Estimates, from a fitted model

Here we consider Pmmn CrSeF, which has an ML-estimated bulk modulus K of 28 GPa.
Here we consider BaPd2Al9, which has an ML-estimated bulk modulus K of 80 GPa.
Here we consider Se5O4F22, which has an ML-estimated bulk modulus K of 7.6 GPa.
Here we consider MgAlO3, which has an ML-estimated bulk modulus K of 220 GPa.
Here we consider S5Sb14, which has an ML-estimated bulk modulus K of 35 GPa.
Here we consider CaMg3Ti4O12, which has an ML-estimated bulk modulus K of 180 GPa.
Here we consider SbSeCl, which has an ML-estimated bulk modulus K of 33 GPa.
Here we consider Cs4Ni4Bi, which has an ML-estimated bulk modulus K of 15 GPa.
Here we consider Yb0.9Fe1.1O3, which has an ML-estimated bulk modulus K of 190 GPa.